Estimates, from a fitted model

# ML-estimated electron effective mass [m₀]; ML-estimated bandgap [electron volts]; ML-estimated melting point [kelvin]
Cd1.45Sc0.05In1.05Sn0.45Se4: 0.145 1.66 1116
Sb2Cd: 0.154 0.58 723
Ca18P2Se3S20: 0.68 3.03 1621
Pb0.88Sn0.12Se: 0.0475 0.09 1265
Cd1.45In0.8Ga0.3Sn0.45O4: 0.207 2.89 1657
Tb5Hf4NbNi2O20: 5.3 3.20 2190
GaN0.6O0.4: 0.242 3.27 2085
Gd2Zn4NaAs3Sb2: 0.301 0.33 1337
InP0.22Sb0.78: 0.0226 0.25 874
Pb0.55Sn0.45Se: 0.064 0.14 1191
Cd1.3775Co0.0725In1.1Sn0.45O4: 0.208 2.71 1689
NaP5: 1.11 1.76 675
Cd1.45In0.44Lu0.66O4Sn0.45: 0.266 2.97 1776
Yb2CoGe2N2O5: 22.9 2.89 1772
Hg2Al2O5 (P-3m1): 0.483 3.22 1362
Na3BTe3: 1.31 2.36 740
Tc0.95Sn0.05O2: 2.70 0.61 1731
HgSb2Se4: 0.251 1.05 765
TiW2SO5: 1.68 0.70 1711
HfZn3GeTe7: 0.402 0.77 1156
CsBiTe2 (#15): 0.194 0.46 980
Rb2Mn5As4: 1.36 1.00 1360
TlAuSe5: 0.373 1.18 704
Sr3Co2Cl2O4: 5.5 2.47 1532
Cs6BaO4 (#186): 0.416 2.16 881
Zn0.92Cd0.08Se: 0.140 2.55 1620